Surrogate-model predictions

Q: What does surrogate r²SCAN+rVV10 give for the V₈N(100)/sodium(100) interface?
A: The separation work is 1.37 J m⁻².

Q: What does surrogate r²SCAN+rVV10 give for the Ti₃AlN(111)/SrHg(111) interface?
A: The separation work is 2.18 J m⁻².

Task: estimate the surrogate r²SCAN+rVV10 result for Cu(111) on CeO2(110) (fluorite structure) (remark: this method failed a lab check: a work of adhesion's change between two substrates).
Answer: ideal work of separation (W_sep) 1.24 J m⁻²

Q: What does surrogate r²SCAN+rVV10 give for O-terminated PtCoO₂(0001) covered by vanadium(110) (remark: this method has passed no lab check, and failed one on pairs that react)?
A: The ideal work of separation (W_sep) is 6.21 J m⁻².